formula  space group  theory  result
rhombohedral CuMnInO<sub>3</sub>  R3m, no. 160  ML-r2SCAN+U and HSE06  static k value 9.3
V on CdSe(000-1)  -  ML-DFT (r2SCAN)  specific interface energy γ<sub>i</sub> -0.03 J m⁻²